Estimated by a model fitted to DFT

Crystal, Symmetry, System, Method, Remark, Result
hexagonal GeO2, -, Mg atom occupying a Ge lattice site paired with a Se atom occupying an O lattice site, ML-DFT-HSE06, shallow levels aren't counted, (-1/-2) CTL above the VBM 3.95 eV
ceria (CeO2), Fm-3m, Hf atom occupying a Ce lattice site paired with a W atom occupying a Ce lattice site, surrogate DFT-HSE06, shallow levels aren't counted, (0/-1) CTL above the VBM 3.4 eV
indium phosphide InP, -, N atom occupying a P lattice site paired with a Sr atom occupying an In lattice site, surrogate DFT-HSE06, shallow levels aren't counted, (+1/-1) CTL above the VBM 0.06 eV
beta-Ga2O3, -, Al atom occupying a Ga lattice site paired with an I atom occupying an O lattice site, ML-DFT-HSE06, shallow levels aren't counted, (+4/+3) CTL above the VBM 0.21 eV